Estimated by a model fitted to DFT

Within ML-predicted HSE06, a Ca-on-Al substitution neighboring Li at an interstitial site in α-Al2O3 is found to have an E_b for Ca(Al)^{×} + Li(i)^{•} -> (Ca(Al)-Li(i))^{•} (isolated defects minus complex) of 0.34 eV. Within surrogate HSE06, a Ga-on-Si substitution neighboring Fe at an interstitial site in beta-Si3N4 is found to have an E_b for neutral pair from neutral constituents (isolated defects minus complex) of 3.48 eV. A P-on-O substitution neighboring a Se-on-O substitution in cubic Sc2O3 was studied in ML-predicted HSE06, where its E_b for P(O)^{•••} + Se(O)^{×} -> (P(O)-Se(O))^{•••} (isolated defects minus complex) equals 1.47 eV. Within surrogate HSE06, a Sn-on-Hf substitution neighboring vanadium at an interstitial site in m-HfO2 is found to have an E_b for neutral pair from neutral constituents (isolated defects minus complex) of 0.51 eV. Within ML-predicted HSE06, S on O's site next to interstitial O in bixbyite In2O3 (space group Ia-3) is found to have an E_b for S(O)^{×} + O(i)^{×} -> (S(O)-O(i))^{×} (isolated defects minus complex) of 0.95 eV. Sb on Mo's site next to Si on Mo's site in 2H-MoS2 (space group P63/mmc) was studied in ML-estimated HSE06, where its E_b for n-type limit, E_F = E_c (isolated defects minus complex) equals -0.67 eV. Within estimated HSE06, a Na-on-Zr substitution neighboring a Nb-on-Zr substitution in monoclinic ZrO2 is found to have an E_b for Na(Zr)^{•} + Nb(Zr)^{•} -> (Na(Zr)-Nb(Zr))^{••} (isolated defects minus complex) of 0.01 eV. A B-on-Si substitution neighboring a Cd-on-C substitution in 3C-SiC was studied in surrogate HSE06, where its E_b for B(Si)^{×} + Cd(C)^{•} -> (B(Si)-Cd(C))^{•} (isolated defects minus complex) equals 3.04 eV.